Crystal, Space group, System, Method, Remark, Result
"Cu3Au(111) (Pm-3m)/SrF2(111) (Fm-3m) interface, fit 3", -, -, ML-r²SCAN+rVV10, this method failed a lab check, ideal work of separation 0.49 J m-2
junction between Al0.5Ga0.5As0.75Sb0.25 and Hg0.25Zn0.1875Mg0.5625Se on a (001) Zn0.375Cd0.625Se substrate, -, -, ML-HSE06+SOC, this method failed a lab check, barrier height for electrons going from the first layer to the second layer -0.55 eV
glassy (ZrO2)0.542(Ta2O5)0.174(Y2O3)0.116(GeO2)0.168, -, -, ML-DFT-r2SCAN, a learned potential made the glass, low-frequency dielectric constant 19.2
non-crystalline Co84Ta16, -, -, ML-DFT-r2SCAN, a learned potential made the glass; the modulus is about 15% above a fully relaxed glass's, Young modulus 169 GPa
V2Cd4Cu7O16, C2/c, -, ML-r²SCAN+U, -, predicted VBM–CBM gap 1.34 eV
LiFeSe2 (100), "Cm, monoclinic", from the bulk band edges, ML-DFT-r2SCAN, -, E_vac − E_VBM 5.66 eV
ML PdSe2 in contact with TaSe2, -, -, ML-r²SCAN+rVV10 with HSE06 band edges, this method failed a lab check, electron Schottky barrier 1.67 eV
NaCoSi2O6, "C2/m, monoclinic", -, ML-DFT-HSE06, -, predicted VBM–CBM gap 4.44 eV